Estimated by a model fitted to DFT

[estimated r2SCAN+rVV10] Cu(111)/YVO4(110) interface (remark: this method failed a lab check: a work of adhesion's change between two substrates): work of separation = 0.71 J/m²
[estimated r2SCAN+rVV10] Pd7Se2(001) [P2_1/c]/TiO2(112) [I4_1/amd] stack (remark: this method failed a lab check: work of separation): work of separation = 0.82 J/m²
[estimated r2SCAN+rVV10] F-43m TiCoSb(110) on Immm Sr2PdO3(001): work of separation = 1.25 J/m²
[estimated r2SCAN+rVV10] MgPd(100) [Pm-3m]/TiRe(110) [Pm-3m] stack: work of separation = 3.89 J/m²
[estimated r2SCAN+rVV10] SnSe2(0001) [P-3m1]/CaZnF4(112) [I4_1/a] stack: work of separation = 0.3 J/m²
[estimated r2SCAN+rVV10] F-43m BN(100) on Fm-3m TbN(100): work of separation = 4.76 J/m²
[estimated r2SCAN+rVV10] I4/m Ti5Te4(110) on I41/a SrMoO4(112) (remark: this method failed a lab check: work of separation): work of separation = 0.6 J/m²
[estimated r2SCAN+rVV10] I4/m Nb5Te4(100) on F-43m TmNiSb(110) (remark: this method failed a lab check: work of separation): work of separation = 1.02 J/m²
[estimated r2SCAN+rVV10] YB6(111) [Pm-3m]/Pt3Ge(101) [I4/mcm] stack: work of separation = 3.44 J/m²
[estimated r2SCAN+rVV10] CuZn(110)/LiF(001) interface (remark: this method failed a lab check: a work of adhesion's change between two substrates): work of separation = 0.34 J/m²
[estimated r2SCAN+rVV10] AgCuS(010) [Cmcm]/LaAsTe(001) [Pnma] stack: work of separation = 0.76 J/m²
[estimated r2SCAN+rVV10] TiO2(100) [P4_2/mnm]/AgInSe2(101) [I-42d] stack: work of separation = 0.37 J/m²
[estimated r2SCAN+rVV10] P63/mmc Ru(10-11) on Im-3m Fe(111): work of separation = 4.54 J/m²
[estimated r2SCAN+rVV10] Ti2AlN(0001) [P6_3/mmc]/Fe(110) [Im-3m] stack: work of separation = 5.3 J/m²
[estimated r2SCAN+rVV10] Pm-3m CuAu3(100) on P42/mnm MgF2(100) (remark: this method failed a lab check: work of separation): work of separation = 0.39 J/m²
[estimated r2SCAN+rVV10] ScPt(111) [Pm-3m]/VH2(111) [Fm-3m] stack: work of separation = 2.28 J/m²
[estimated r2SCAN+rVV10] ThGe(100) [Fm-3m]/Mo3Ga(100) [Pm-3n] stack: work of separation = 2.92 J/m²
[estimated r2SCAN+rVV10] YSe(100) [Fm-3m]/PbZrO3(001) [Pbam] stack (remark: this method failed a lab check: work of separation): work of separation = 1.96 J/m²
[estimated r2SCAN+rVV10] ZrPtGe(001) [Pnma]/Nb4O5(100) [P4_2/nmc] stack: work of separation = 3.42 J/m²
[estimated r2SCAN+rVV10] Nb3Ge(100) [Pm-3n]/Pt2Si(101) [I4/mmm] stack: work of separation = 3.89 J/m²
[estimated r2SCAN+rVV10] CuAu3(110) [Pm-3m]/CuInS2(110) [I-42d] stack (remark: this method failed a lab check: work of separation): work of separation = 1.58 J/m²
[estimated r2SCAN+rVV10] TiB2(10-12) [P6/mmm]/Sr4P2O(001) [I4/mmm] stack (remark: this method failed a lab check: work of separation): work of separation = 1.59 J/m²
[estimated r2SCAN+rVV10] Li2PdO2(001) [Immm]/KPrTe2(10-14) [R-3m] stack: work of separation = 0.54 J/m²
[estimated r2SCAN+rVV10] ZrS3(001) [P2_1/m]/MgWO4(110) [P2/c] stack: work of separation = 0.33 J/m²